Estimated by a model fitted to DFT

{"compound": "Cmcm TiSi2(021) on P-3m1 HfTe2(0001)", "method": "ML-predicted r2SCAN+rVV10", "work of separation per unit area [J m⁻²]": 0.4}
{"compound": "Fd-3m LuRh2(110) on R-3c TeO3(01-12)", "method": "ML-predicted r2SCAN+rVV10", "remark": "this method failed a lab check: work of separation", "work of separation per unit area [J m⁻²]": 4.9}
{"compound": "F4̄3m YNiBi(110)/F4̄3m CuCl(110) junction", "method": "ML-predicted r2SCAN+rVV10", "work of separation per unit area [J m⁻²]": 1.2}
{"compound": "Im3̄m Li(100)/Fm3̄m Ir(100) junction", "method": "ML-predicted r2SCAN+rVV10", "work of separation per unit area [J m⁻²]": 3.8}
{"compound": "Pm3̄m HfRu(111)/R3̄ NiTiO₃(0001) junction", "method": "ML-predicted r2SCAN+rVV10", "remark": "this method failed a lab check: work of separation", "work of separation per unit area [J m⁻²]": 2.4}
{"compound": "Pnma FeB(210)/P4/mmm CoPt(001) junction", "method": "ML-predicted r2SCAN+rVV10", "work of separation per unit area [J m⁻²]": 4.4}
{"compound": "R3̄m NaLuS₂(101̄4)/Pm3̄m BaSnO₃(110) junction", "method": "ML-predicted r2SCAN+rVV10", "work of separation per unit area [J m⁻²]": 1}
{"compound": "Pd(001)–C49-structured HfSi₂(111) interface", "method": "ML-predicted r2SCAN+rVV10", "remark": "this method has passed no lab check, and failed one on pairs that react", "interface separation energy [J m⁻²]": 4.4}
{"compound": "Pm-3m ErMg(110) on P-62m TaN(10-10)", "method": "ML-predicted r2SCAN+rVV10", "work of separation per unit area [J m⁻²]": 3.9}
{"compound": "I4/mmm NbGa₃(101)/Fd3̄m C(111) junction", "method": "ML-predicted r2SCAN+rVV10", "remark": "this method failed a lab check: work of separation", "work of separation per unit area [J m⁻²]": 4.3}
{"compound": "P63/mmc Er(0001) on Pm-3m SrMg(111)", "method": "ML-predicted r2SCAN+rVV10", "work of separation per unit area [J m⁻²]": 1.8}
{"compound": "P6/mmm HfB₂(101̄1)/Fm3̄m PrH₂(110) junction", "method": "ML-predicted r2SCAN+rVV10", "work of separation per unit area [J m⁻²]": 1.7}